formula & space group & system & functional & result \\
\hline
PtCs$_2$Se$_2$ & No. 71 & temperature: 300 & ML-r2SCAN+rVV10 & direction-averaged phonon thermal conductivity of the isotopically pure crystal at 300 K from the Boltzmann transport equation with r2SCAN 2.4 W/m-K \\
Lu$_4$Ca$_4$Cs$_4$Te$_3$Se$_9$ & No. 63 & T = 300 K & ML-r2SCAN+rVV10 & isotopically pure κ$_{ph}$ 1.4 W/m-K \\
Ba2YSb3Te8 & P21/m & at 300 K & ML-r2SCAN & isotopically pure κ$_{ph}$ 0.6 W/m-K \\
Li4Cu2Te3 & P-3m1 & at 300 K & ML-r2SCAN & isotopically pure κ$_{ph}$ 1.4 W/m-K \\